Neural-network predictions for known or invented materials

ordered Ti0.5Zr0.5B12 in R-3m; ML-DFT-r2SCAN; rms Fermi velocity: 7.19 ×10⁵ m/s